Estimates, from a fitted model

For each compound: ML-estimated band-gap energy [eV]; ML-estimated Vickers hardness [GPa]; ML-estimated bulk modulus B [GPa]; ML-estimated shear modulus [GPa]; ML-estimated formation enthalpy [eV/at.]
ZrTaS<sub>0.15</sub>N<sub>2.85</sub> is 1.80, 15.3, 245, 118, -1.46
ZnOP0.0396I0.0004 is 3.34, 4.94, 139, 44.1, -1.82
Li<sub>2</sub>S<sub>0.1</sub>O<sub>0.9</sub> is 5.92, 3.36, 69, 59, -2.01
monoclinic Ta<sub>2</sub>PdS<sub>4.2</sub>Se<sub>1.8</sub> (C2/m) is 0.75, 2.68, 51, 25.8, -0.88
In1.96Mo0.04O3 is 3.16, 8.8, 183, 64, -1.90
YbMoS4F is 1.58, 3.13, 41.3, 21.1, -1.53
As<sub>2</sub>BaHg<sub>2</sub> is 0.25, 1.49, 45.5, 24.0, -0.53
YbSb2O0.04S3.96 is 1.11, 1.47, 38.9, 18.4, -0.90
CaFeSi<sub>1.4</sub>C<sub>0.6</sub>O<sub>6</sub> is 3.31, 6.5, 106, 48.3, -2.66
Er2(WO4)3 is 3.91, 4.93, 73, 35.7, -2.75
CsPb2Cl1.5Br3.5 is 3.83, 0.337, 14.2, 7.7, -1.33
GdY<sub>0.75</sub>Lu<sub>2.25</sub>S<sub>6</sub> is 2.09, 3.29, 80, 36.6, -2.30
Sn<sub>0.52</sub>TePb<sub>0.48</sub> is 0.07, 0.403, 40.2, 23.4, -0.34
N<sub>2</sub>S<sub>3</sub>Sc<sub>4</sub> is 2.10, 7.5, 94, 51, -2.16
Ga<sub>3</sub>Na<sub>15</sub>Se<sub>14</sub>W is 2.21, 1.50, 23.3, 10.2, -1.11
Ba<sub>1.3</sub>Sr<sub>0.7</sub>H<sub>3</sub>NO<sub>6</sub> is 4.01, 1.23, 40.9, 15.4, -1.66